Estimated by a model fitted to DFT

We ran ML-r²SCAN+rVV10 on ScGe2 (010) deposited on LaSn3 (100) and found that its interfacial work of separation is 1.76 J m-2.
When I4/mcm Zr2Ni(101) on P63/mmc Pm(0001) is calculated with ML-r²SCAN+rVV10, the interfacial work of separation is 2.75 J m-2.
When AgBr (110) deposited on cubic CdS (100) is calculated with ML-r²SCAN+rVV10, the interfacial work of separation is 0.78 J m-2.
When TbZn (111) deposited on Ni2In3 (0001) is calculated with ML-r²SCAN+rVV10, the interfacial work of separation is 2.61 J m-2.
When α-W (111) deposited on Ag3AsS4 (010) is calculated with ML-r²SCAN+rVV10 (remark: this method failed a lab check: work of separation), the interfacial work of separation is 3.12 J m-2.
We ran ML-r²SCAN+rVV10 on Si3Ge (210) [diamond structure (310)] deposited on CaS (100) and found that its interfacial work of separation is 0.65 J m-2.
We ran ML-r²SCAN+rVV10 on MgAg (100) deposited on Zr9S2 (001) and found that its interfacial work of separation is 2.74 J m-2.
When P4/nmm ZrSiSe(001) on P4132 Nb3Al2C(100) is calculated with ML-r²SCAN+rVV10, the interfacial work of separation is 1.56 J m-2.
We ran ML-r²SCAN+rVV10 on Zr2InN (0001) deposited on α-W (110) and found that its interfacial work of separation is 5.06 J m-2.
We ran ML-r²SCAN+rVV10 on Al (100) deposited on TaSb2 (10-1) and found that its interfacial work of separation is 1.14 J m-2.
When Pm-3m YbHg(110) on Fd-3m ZrMo2(110) is calculated with ML-r²SCAN+rVV10, the interfacial work of separation is 2.84 J m-2.
When HfTe2 (0001) deposited on Ag2BaS2 (0001) is calculated with ML-r²SCAN+rVV10 (remark: this method failed a lab check: work of separation), the interfacial work of separation is 0.53 J m-2.
When Fm-3m Rh(100) on R-3m CdCN2(01-12) is calculated with ML-r²SCAN+rVV10 (remark: this method failed a lab check: work of separation), the interfacial work of separation is 1.64 J m-2.
We ran ML-r²SCAN+rVV10 on Ba2SnO4 (001) deposited on InN (10-10) and found that its interfacial work of separation is 0.82 J m-2.
We ran ML-r²SCAN+rVV10 on TiSi (001) deposited on PdS (101) (remark: this method failed a lab check: work of separation) and found that its interfacial work of separation is 2.18 J m-2.
When Pt (110) deposited on Ca4P2O (110) is calculated with ML-r²SCAN+rVV10 (remark: this method failed a lab check: work of separation), the interfacial work of separation is 2.71 J m-2.